Properties predicted by machine learning for known or invented materials:

Formula, Symmetry, Theory, Bulk resistivity at room temperature [μΩ·cm]
BaPa₆NiIr₂Pt₂, "Pnma, orthorhombic", ML-r²SCAN, 137
TiScP, "C2/m, monoclinic", ML-r²SCAN, 55
EuOs₂Ge₂, "I4/mmm, tetragonal", ML-GGA-PBEsol, 25.8
HgScHf₂N₂, "P3̄m1, trigonal", ML-GGA-PBEsol, 26.2
YNbP, "Pnma, orthorhombic", ML-r²SCAN, 54
BaPd₂SnAs, "I4/mmm, tetragonal", ML-r²SCAN, 25.6
Th3ZrFe4Pd4, Pnma, ML-r²SCAN, 83
Co₄Rh₃, "I4/mmm, tetragonal", ML-GGA-PBEsol, 5.2